Crystal	Method	Remark	Density ρ [g/cm^3]
amorphous Si61B23Ba16 oxide	ML-r²SCAN+rVV10	a learned potential made the glass	2.86
amorphous Si–Al–B–La–O–N (28.8 at.% Si, 3.5 at.% Al, 3.5 at.% B, 3.1 at.% La, 37.9 at.% O and 23.2 at.% N)	ML-r²SCAN+rVV10	a learned potential made the glass	3.00
amorphous Hf–Al–O–N (33.6 at.% Hf, 2.5 at.% Al, 49.8 at.% O and 14.1 at.% N)	ML-r²SCAN+rVV10	a learned potential made the glass	9.50
amorphous GeSiTe (atomic ratio Ge:Si:Te = 19:29:52)	ML-r²SCAN+rVV10	a learned potential made the glass	4.59
amorphous Hf–B–La–O (17.5 at.% Hf, 13.5 at.% B, 5.5 at.% La and 63.5 at.% O)	ML-r²SCAN+rVV10	a learned potential made the glass	6.71
amorphous Nb57Si33Cr10	ML-DFT-r2SCAN	a learned potential made the glass	6.92
amorphous Bi–W–O (25.1 at.% Bi, 9.3 at.% W and 65.6 at.% O)	ML-r²SCAN+rVV10	a learned potential made the glass	7.88
amorphous TiAsSe (atomic ratio Ti:As:Se = 5:9:86)	ML-r²SCAN+rVV10	a learned potential made the glass	4.24
amorphous Ca–Si–Zn–O (19.8 at.% Ca, 17.4 at.% Si, 4.1 at.% Zn and 58.7 at.% O)	ML-r²SCAN+rVV10	a learned potential made the glass	3.03
amorphous GeSbTe (atomic ratio Ge:Sb:Te = 18:14:68)	ML-r²SCAN+rVV10	a learned potential made the glass	5.63
amorphous Si–Ca–O–N (36.6 at.% Si, 6 at.% Ca, 13.8 at.% O and 43.6 at.% N)	ML-r²SCAN+rVV10	a learned potential made the glass	2.92
amorphous Sn–La–B–O (18.2 at.% Sn, 14.5 at.% La, 3.6 at.% B and 63.6 at.% O)	ML-r²SCAN+rVV10	a learned potential made the glass	6.15
amorphous Sn52Na29Si19 oxide	ML-r²SCAN+rVV10	a learned potential made the glass	4.81
amorphous Ta92Pb8 oxide	ML-r²SCAN+rVV10	a learned potential made the glass	7.58
amorphous Ti76B16Lu8	ML-DFT-r2SCAN	a learned potential made the glass	5.35
amorphous Si–Hf–Y–O (16.3 at.% Si, 10.7 at.% Hf, 7.6 at.% Y and 65.4 at.% O)	ML-r²SCAN+rVV10	a learned potential made the glass	5.13